Estimates, from a fitted model

Table. ML-estimated work function [eV].
Ni3Ge2W2 4.8
MgHBr3 4.9
FeNi2S3 5.2
AgAsP2S6 (P-31c) 5.4
Hf3Si5 4.4
Zn(SbTe2)2 5.0
Ca3MgO 3.0
SrCu4 (I4/mmm) 3.2
P0.99Sb0.01 4.3
CsSnS 3.1
SnTm6Sb2 3.4
Sr0.458Nb0.458B2 3.0
Ti0.75Ta0.25C0.96 (Fm-3m) 4.1
La0.4Ba0.6P6 (Pm-3m) 4.2
TeAsH15C6I2 4.8
La0.06Sr0.94B6 3.0